Surrogate-model predictions

formula & system & theory & complex binding energy for Fermi level at the host's own trapped hole's level (isolated defects minus complex) [eV] \\
\hline
m-hafnium dioxide & (Ba$_{\mathrm{Hf}}$–Sr$_{\mathrm{Hf}}$) defect complex & ML-HSE06 & 0.34 \\